Surrogate-model predictions

formula, symmetry, case, functional, remark, result
α-aluminium oxide, R-3c, nearest-neighbor Mn_{Al}–C_{O} pair, surrogate HSE06, shallow levels aren't counted, (5+/7+) CTL above the VBM 0.06 eV
hafnium dioxide, Pca21, nearest-neighbor Zr_{Hf}–Ca_{Hf} pair, ML-HSE06, shallow levels aren't counted, (2-/0) CTL above the VBM 1.15 eV
wurtzite gallium(III) nitride, -, nearest-neighbor S_{N}–Cl_{N} pair, ML-estimated HSE06, shallow levels aren't counted, (+/3+) CTL above the VBM 2.62 eV
c-indium sesquioxide, -, nearest-neighbor W_{In}–In_{O} pair, ML-estimated HSE06, shallow levels aren't counted, (2+/6+) CTL above the VBM 0.94 eV
rutile SnO2, P42/mnm, Mg on Sn's site next to Re on Sn's site, surrogate HSE06, shallow levels aren't counted, (0/+) CTL above the VBM 2.51 eV
4H-SiC, P63mc, Se on C's site next to interstitial Cu, estimated HSE06, shallow levels aren't counted, (-/0) CTL above the VBM 3.07 eV
monoclinic gallia, -, nearest-neighbor O_{i}–Mo_{Ga} pair, ML-estimated HSE06, shallow levels aren't counted, (-/0) CTL above the VBM 3.08 eV
monoclinic zirconium oxide, P21/c, nearest-neighbor F_{i}–Fe_{Zr} pair, ML-HSE06, shallow levels aren't counted, (-/0) CTL above the VBM 1.29 eV